# A fitted model's guesses for real and hypothetical materials (not simulated directly)

When the (10-10) facet of hexagonal Sr4Cd3Si5 in P6_3/mmc is calculated with ML-r2SCAN, the surface energy is 0.85 J/m².
When the (100) facet of monoclinic Ni2ZrO4 in C2/m is calculated with ML-r2SCAN, the surface energy is 0.66 J/m².